Neural-network predictions for materials that may not exist (not first-principles results):

TiMnIrGa [I$\bar{4}$m2] / ML-r2SCAN meta-GGA / theoretical density 10.6 g/cm^3